an ML model of a dielectric-dependent hybrid + spin-orbit coupling predicts that the LaSc0.25Y0.75O3/bismuth indate heterojunction, strained to PbHfO3 (001) (remark: this method failed a lab check) has a VBM of LaSc0.25Y0.75O3 relative to BiInO3 of -0.84 eV.

ML-HSE06 gives BiNdS [#139] (remark: 4f levels left out) an estimated VBM–CBM gap of 0.00 eV.

ML-r²SCAN+rVV10 predicts that R-3m RbLuS2(0001) on R-3m Ba2NF(10-11) (remark: this method failed a lab check) has a W_sep of 0.51 J/m².

an ML model of a dielectric-dependent hybrid + spin-orbit coupling gives the strontium hafnate/Ba0.5Pb0.5HfO3 heterojunction, strained to LaScO3 (001) (remark: this method failed a lab check) a VBM of SrHfO3 relative to Ba0.5Pb0.5HfO3 of -0.92 eV.

ML-r²SCAN+rVV10 predicts that PaNa2CsSb3 [#6] has an isotope-pure κph at T = 300 K, averaged over directions (BTE, r2SCAN) of 0.94 W/mK.

ML-r²SCAN+rVV10 gives amorphous Zr-Al-Y-Si-O (cation ratio Zr:Al:Y:Si = 66:13:12:9) (remark: a learned potential made the glass) an energy of formation ΔEf of -3.58 eV/atom.

ML-HSE06, on the structure from r²SCAN+U gives Ti4Co3SrO12 [#146] a high-frequency relative permittivity of 5.54.

ML-r²SCAN+U gives ZnVSb2O7 [#141] (remark: without LO-TO splitting) a top zone-centre optical mode of 816 cm-1.

ML-r²SCAN+rVV10 gives amorphous indium-tungsten-silicon-tellurium (22 at.% In, 15 at.% W, 20 at.% Si and 43 at.% Te) (remark: a learned potential made the glass) an energy of formation ΔEf of -0.05 eV/atom.

ML-HSE06 predicts that amorphous germanium-silicon-arsenic-tellurium (7 at.% Ge, 24 at.% Si, 21 at.% As and 48 at.% Te) (remark: a learned potential made the glass) has an estimated electronic band gap ignoring tail states of 1.59 eV.

ML-HSE06 predicts that In2K3N3 [#63] has an estimated VBM–CBM gap of 1.29 eV.

ML-PBEsol predicts that AlCu6Si [#25] has a ρ(300 K) of 5.8 uOhm cm.

ML-RPBE gives an InAu3Sc4(112) slab [#123] a ΔE_O (RPBE) of -2.39 eV.

ML-r²SCAN+rVV10 predicts that Rb3K3Sb2S6 [#3] has an average electron effective mass of 1.29 m_e.

ML-r²SCAN+rVV10 gives a neutral V_Te center in kesterite SnZnAg2Te4 (at the Te-rich extreme) an E_form of 1.69 eV.

ML-r²SCAN+rVV10 predicts that amorphous Hf25.2Al17.5O18.9N38.4 (remark: a learned potential made the glass) has a mass density of 7.81 g/cc.